Output of a DFT surrogate for known or invented materials (not calculations):

ML-r²SCAN run on HfO2 with a GaZn overlayer (remark: a learned potential made the glass; this method failed a lab check) finished: effective work function = 3.83 eV
ML-r²SCAN run on Sc-Al-Ga compound Sc9Al2Ga4 (No. 157) finished: estimated band gap = 0.00 eV